Learned estimates of DFT results for real and hypothetical materials (not simulated directly).

crystal, space group, functional, elastic tensor component C33 [GPa]
MnSnSbAs, No. 160, ML-r²SCAN+rVV10, 67
CaYPdAu, No. 38, ML-r2SCAN meta-GGA, 101
Rh3In4, No. 166, ML-r2SCAN meta-GGA, 222
Y3Zn2Sb4, No. 12, ML-r2SCAN meta-GGA, 109
Co2CrGa3(PO4)6, No. 146, ML-r²SCAN+U, 213
Ta3Ti3V2As4C4, No. 187, ML-r2SCAN meta-GGA, 336
LaMg2SnP, No. 123, ML-r2SCAN meta-GGA, 125
Ba6SeS4, No. 41, ML-r²SCAN+rVV10, 65
Mo2MnPtO8, No. 65, ML-r2SCAN meta-GGA, 411
AlC2P, No. 26, ML-r2SCAN meta-GGA, 454
BaRh2In2, P4/mbm, ML-r2SCAN meta-GGA, 135
Ti8CoCu3, No. 123, ML-r2SCAN meta-GGA, 174
La3Zn4Pt4, Immm, ML-r2SCAN meta-GGA, 145
LiC4N3, No. 2, ML-r2SCAN meta-GGA, 45
Ta2VSe6, No. 2, ML-r²SCAN+rVV10, 97
Ag3GeH7, P-6m2, ML-r2SCAN meta-GGA, 76
Y5NCl8, No. 12, ML-r2SCAN meta-GGA, 68
La2Ga2Si, No. 63, ML-r2SCAN meta-GGA, 132
Sr6Zn5Si9Au10, No. 72, ML-r2SCAN meta-GGA, 132
Sc4Ti3N3O5, No. 123, ML-r2SCAN meta-GGA, 401
Mn8VSn8Ir7Pd8, No. 7, ML-r2SCAN meta-GGA, 225
CaPd6Sb4, No. 187, ML-r2SCAN meta-GGA, 152
Sr4PdGa, No. 15, ML-r2SCAN meta-GGA, 36
La7Al4Zn5SiAg, No. 115, ML-r2SCAN meta-GGA, 88